Surrogate-model predictions

Task: estimate the ML-estimated r²SCAN+rVV10 result for BaB$_2$O$_4$(11$\bar{2}$0) (R3c)/RbNdS$_2$(0001) (R$\bar{3}$m).
Answer: work of separation 0.63 J m-2

Q: What does ML-estimated r²SCAN+rVV10 give for Mg$_2$Si(110) (Fm$\bar{3}$m)/TaRuSb(100) (F$\bar{4}$3m)?
A: The work of separation is 1.8 J m-2.

Q: What does ML-estimated r²SCAN+rVV10 give for Ru$_4$Si$_3$(001) (Pnma)/CoSn(10$\bar{1}$0) (P6/mmm)?
A: The work of separation is 4.16 J m-2.

Q: What does ML-estimated r²SCAN+rVV10 give for I4/mmm Y2BiO2(001) on Pm-3m TaIr3(111)?
A: The work of separation is 3.08 J m-2.